{"formula": "hexagonal LaAgGa", "sg": "P-62m", "xc": "ML-r2SCAN", "reflectance (dip in reflectance) [%]": 54.6}
{"formula": "tetragonal PdPt8", "sg": "I4/mmm", "xc": "ML-r2SCAN", "reflectance (633 nm) [%]": 77.8}
{"formula": "monoclinic CsIn2AsSe2", "sg": "P21", "xc": "ML-r2SCAN", "r2SCAN gap without the coupling [eV]": 1.29}
{"formula": "tetragonal LaAmPa4O14", "sg": "I-4m2", "case": "at 300 K", "xc": "ML-r2SCAN", "median lifetime (heat carriers) [ps]": 6.2}
{"formula": "monoclinic ScIn2O2F5", "sg": "C2", "xc": "ML-r2SCAN+rVV10", "volume [Å³ per atom]": 12.5}
{"formula": "triclinic La6MgSc2Mn4Al", "sg": "P-1", "xc": "ML-r2SCAN", "mean interband ε2 from 800 to 2500 nm": 48.5}
{"formula": "AgZn2InTe4", "sg": "I-42m", "case": "Sn on In's site", "xc": "ML-r2SCAN+rVV10 with HSE06 band edges", "remark": "further charges may be stable", "transition level below conduction band (0/-1) [eV]": 0.20}
{"formula": "orthorhombic PO2", "sg": "Pnma", "xc": "ML-DD-r2SCANH with spin-orbit coupling", "excess of the least direct gap over the band gap by DD-r2SCANH [eV]": 0.130}